{"formula": "NaMgPO₄", "sg": "P6₃, #173", "xc": "ML-DD-r²SCANH with spin-orbit coupling", "predicted band gap Eg [eV]": 9.40}
{"formula": "Mg₈Zn₂₃SiSe₃₂", "sg": "P4̄2m, #111", "xc": "ML-HSEsol", "predicted band gap Eg [eV]": 1.20}
{"formula": "Lu₂Ge₂As₂PbO₁₃", "sg": "Pnma, #62", "xc": "ML-HSE06", "predicted band gap Eg [eV]": 4.93}
{"formula": "HgCaSe₂", "sg": "Cm, #8", "xc": "ML-GW (G0W0 from r²SCAN)", "predicted band gap Eg [eV]": 1.82}
{"formula": "CuAlOS", "sg": "P4/nmm", "xc": "ML-HSE06", "predicted band gap Eg [eV]": 0.77}
{"formula": "Li₂AcRhH₈", "sg": "P3̄m1, #164", "xc": "ML-HSE06", "predicted band gap Eg [eV]": 2.37}
{"formula": "Be₂B₂O₅", "sg": "Cm, #8", "xc": "ML-DD-r²SCANH with spin-orbit coupling", "predicted band gap Eg [eV]": 10.90}
{"formula": "Be₃Te₂Po", "sg": "Cc, #9", "xc": "ML-HSE06", "predicted band gap Eg [eV]": 2.45}
{"formula": "BaMgAg2I6", "sg": "P-1", "xc": "an ML model of an optimally tuned hybrid with spin-orbit coupling", "predicted band gap Eg [eV]": 4.27}
{"formula": "Li₂HfSe₂S", "sg": "Immm, #71", "xc": "ML-GW (G0W0 from r²SCAN)", "predicted band gap Eg [eV]": 2.03}
{"formula": "Y₃GaTe₆", "sg": "P4₂/ncm, #138", "xc": "ML-HSE06", "predicted band gap Eg [eV]": 0.73}
{"formula": "Ca₂GdFeO₆", "sg": "C2/m, #12", "xc": "ML-HSE06", "predicted band gap Eg [eV]": 2.19}